Task: estimate the ML-r2SCAN meta-GGA result for CrAg₃La₂Ca₃F₁₈ (P1).
Answer: wavenumber of the most intense infrared band 343 1/cm

Task: estimate the ML-r²SCAN+rVV10 result for Cs2Na2TeS (P1).
Answer: hole effective mass along the c axis 3.9 m0

Q: What does ML-r²SCAN+rVV10 shifted to the HSE06 gap give for NaDyO2 (R-3m)?
A: The zero-frequency electronic refractive index is 1.82.

Task: estimate the ML-r2SCAN meta-GGA result for TiAl₄Si₃Pt₄Au₁₂ (F4̄3m).
Answer: T_vis of a 10 nm film 21.0 %

Q: What does ML-r2SCAN meta-GGA give for Ca2TiPt4Ga3 (P-4m2)?
A: The largest principal plasma frequency is 2.88 eV.

Task: estimate the ML-r2SCAN meta-GGA result for PtLa₃Ge₃ (Imm2).
Answer: largest principal plasma frequency 2.68 eV

Task: estimate the ML-r²SCAN+rVV10 result for amorphous Sb19Sn33Te48 (remark: a learned potential made the glass).
Answer: average bond length d_avg 2.915 angstrom

Q: What does ML-r²SCAN+rVV10 give for SbNi₂Te₃ (C2/m)?
A: The width of the hyperbolic frequency range is 0.000 eV.